Task: estimate the ML-r2SCAN+rVV10 result for Pt₃Ge(101) on a cubic ZrO₂(111) substrate (remark: this method failed a lab check).
Answer: W_sep 1.15 J/m²

Q: What does ML-r2SCAN+rVV10 with HSE06 band edges give for the Pt₂Si(100)/Cs₂PbCl₆(110) contact (remark: this method failed a lab check)?
A: The n-type Schottky barrier height is 0.05 eV.

Task: estimate the ML-r2SCAN+rVV10 result for Ca2Tl2Br3F3 (space group P-1) (remark: without LO-TO splitting).
Answer: highest optical phonon frequency at Γ 366 cm-1

Q: What does ML-HSE06 with spin-orbit coupling give for AgAs2TaTe4 (space group P-42m)?
A: The predicted band gap Eg is 0.68 eV.

Q: What does ML-r2SCAN+rVV10 with HSE06 band edges give for indium replacing cadmium (InCd) in ordered Mg₀.₅Hg₀.₂₅Cd₀.₂₅Se (space group I4̄2m) (growth conditions giving the lowest defect formation energy) (remark: further charges may be stable)?
A: The defect formation enthalpy with the Fermi energy at midgap is -0.24 eV.

Task: estimate the ML-DFT (r2SCAN) result for Mn1 O9 Sr3 Ti2 (space group Pccn).
Answer: r2SCAN-calculated ε_inf 6.36

Q: What does ML-DFT (r2SCAN) give for the (010) surface of Sn13Ga5 (space group C2/m)?
A: The E_surf is 0.57 J/m².

Q: What does ML-r2SCAN+rVV10 give for amorphous Hf₀.₇₉La₀.₁₃Mg₀.₀₈OxNy (N/(N+O) = 0.32) (remark: a learned potential made the glass)?
A: The ρ is 8.96 g/cc.

Task: estimate the ML-DFT (r2SCAN) result for TiRu4Al3 (space group I4/mmm).
Answer: shear elastic modulus 114 GPa

Q: What does ML-r2SCAN+rVV10 give for C₁₁H₁₃BrO₂Se (space group Cc)?
A: The CBM effective mass is 5.2 m₀.

Task: estimate the ML-r2SCAN+rVV10 with HSE06 band edges result for the Fe(110)/ML BiOBr contact (remark: this method failed a lab check).
Answer: n-type Schottky barrier height -0.56 eV

Task: estimate the ML-r2SCAN+rVV10 result for amorphous In₂O₃/Al₂O₃-doped ZnO (9.7 mol% In₂O₃ and 4.6 mol% Al₂O₃) (remark: a learned potential made the glass).
Answer: Young modulus 96 GPa

Q: What does ML-DFT (r2SCAN) give for largely disordered Tl3Zr on amorphous HfO2 with 4.5 O/nm² between them (remark: a learned potential made the glass; this method failed a lab check)?
A: The effective work function (EWF) is 4.12 eV.

Task: estimate the ML-r2SCAN+rVV10 result for Sb(0001) on LaOBr(001) (remark: this method failed a lab check).
Answer: W_sep 0.21 J/m²

Q: What does ML-r2SCAN with hybrid band edges give for an a-Lu₀.₆Fe₀.₄O₁.₅/GaN gate stack (remark: a learned potential made the glass; this method failed a lab check)?
A: The conduction band discontinuity ΔEc (positive if higher in Lu₀.₆Fe₀.₄O₁.₅) is 1.20 eV.

Q: What does ML-r2SCAN+U and HSE06 give for Ca2 F8 V1 (space group Cccm)?
A: The electronic dielectric constant is 2.30.

Q: What does ML-r2SCAN on a learned potential's paths give for palladium hopping between interstitial positions in In1 Pd3 Zn2 (space group P4/mmm) (path: the easiest)?
A: The migration barrier Em is 0.21 eV.

Q: What does ML-r2SCAN and r2SCAN+rVV10 give for In3 P1 S3 (space group Cmc2₁)?
A: The electronic dielectric constant is 6.47.

Q: What does ML-DFT (r2SCAN) give for the (001) surface of Sc2MgPd2 (space group Immm)?
A: The E_surf is 1.27 J/m².

Task: estimate the ML-DFT (r2SCAN) result for Ba1 In1 Ru2 (space group Cmcm).
Answer: predicted band gap Eg 0.00 eV

Task: estimate the ML-r2SCAN+rVV10 with HSE06 band edges result for chlorine replacing oxygen (Cl_O) in O5 P1 V1 (space group P4/n) (growth conditions giving the lowest defect formation energy) (remark: further charges may be stable).
Answer: defect formation enthalpy with the Fermi energy at midgap 1.00 eV

Q: What does ML-DFT (r2SCAN) give for Ru4 Si4 Tb3 (space group Immm)?
A: The room-temperature resistivity is 63 micro-ohm cm.

Q: What does ML-DFT (r2SCAN) give for F14 K2 Mg4 Ti1 (space group C2/m) (remark: without LO-TO splitting)?
A: The highest optical phonon frequency at Γ is 632 cm-1.

Task: estimate the ML-r2SCAN+rVV10 with HSE06 band edges result for Pmn21 Cu2ZnSiS4(010) on Cmc21 Al4CO4(110).
Answer: valence band discontinuity ΔEv (positive if higher in Cu₂ZnSiS₄) 1.38 eV

Q: What does ML-r2SCAN with HSE06 band edges give for interstitial Ir in LaIrO3 (space group Pnma) (in the growth that favours it most) (remark: further charges may be stable)?
A: The defect formation enthalpy with the Fermi energy at midgap is 6.02 eV.

Task: estimate the ML-r2SCAN+U result for B1 Mn1 O5 Y1 (space group C2/m).
Answer: predicted band gap Eg 1.95 eV

Q: What does ML-DFT (r2SCAN) give for B2 C5 Mn3 Sc9 V1 (space group P3m1)?
A: The shear elastic modulus is 61 GPa.

Task: estimate the ML-hybrid DFT (HSE06) result for YHfZr4GeNbO16 (space group P-1).
Answer: electronic dielectric constant 4.39

Task: estimate the ML-DFT (r2SCAN) result for Ag2 F8 Zn1 (space group P2₁/c).
Answer: low-frequency dielectric constant 5.95

Task: estimate the ML-hybrid DFT (HSE06) result for ordered La₂GeSe₀.₅S₀.₅ (space group P2/m).
Answer: predicted band gap Eg 0.00 eV

Q: What does ML-r2SCAN with HSE06 band edges give for cobalt replacing silicon (CoSi) in Ge3 S8 Si1 Sn1 (space group P1̄) (remark: further charges may be stable)?
A: The E(0/−) - E_VBM is 0.74 eV.

Task: estimate the ML-r2SCAN+rVV10 result for a neutral vacancy on the tellurium sublattice (VTe) in Sb1 Te4 Tl2 Y1 (space group P2/m) (under tellurium-rich conditions).
Answer: energy of formation 2.18 eV